Substitutional Mg on the Sc site (MgSc) in Sc4Sm2O9 (P-3c1) was studied in ML-HSE06 hybrid DFT (remark: further charges may be stable; 4f levels left out), where its acceptor level (0/-) above E_v equals 0.64 eV.
Within ML-HSE06 hybrid DFT, NiPdRu6Rh5O24 (I-43m) is found to have a predicted E_gap of 0.00 eV.